# Values estimated by a neural network for possibly hypothetical materials (not simulated directly)

| Crystal | Space group | Functional | Lowest plasma frequency [eV] |
|---|---|---|---|
| V4Ni4Ge7 | I4/mmm | ML-r2SCAN meta-GGA | 1.51 |
| Gd2IrSrAl4 | Amm2 | ML-r2SCAN meta-GGA | 2.37 |
| AcMn$_2$O$_6$ | P-31m, No. 162 | ML-r2SCAN meta-GGA | 0.85 |
| HfMgMn$_4$In$_2$ | P1, No. 1 | ML-r2SCAN meta-GGA | 1.44 |
| AuPtS$_3$ | P6$_3$/mmc, No. 194 | ML-r2SCAN meta-GGA | 1.27 |
| Pd$_3$Mn$_{11}$ | Immm, No. 71 | ML-r2SCAN meta-GGA | 1.85 |
| Y$_4$Mg$_4$Zn$_2$CuPd | P4/mmm, No. 123 | ML-r2SCAN meta-GGA | 2.92 |
| La$_4$ReGeO | Cmcm, No. 63 | ML-r2SCAN meta-GGA | 1.74 |
| IrGe$_2$Zn$_8$ | Imm2, No. 44 | ML-r2SCAN meta-GGA | 3.07 |
| FeP2Sr2 | C2/m | ML-r2SCAN meta-GGA | 0.36 |
| YScPd2In2 | P-3m1 | ML-r2SCAN meta-GGA | 4.26 |
| Li$_8$Pt$_3$Ag$_2$ | C2/m, No. 12 | ML-r2SCAN meta-GGA | 3.45 |
| Ta$_4$Si | Cmmm, No. 65 | ML-r2SCAN meta-GGA | 2.97 |
| Ca$_6$In$_5$Sn | Cmmm, No. 65 | ML-r2SCAN meta-GGA | 4.84 |
| TiGa$_4$ | Imma, No. 74 | ML-r2SCAN meta-GGA | 3.59 |
| Al2Au4Zn | C2/m | ML-r2SCAN meta-GGA | 5.44 |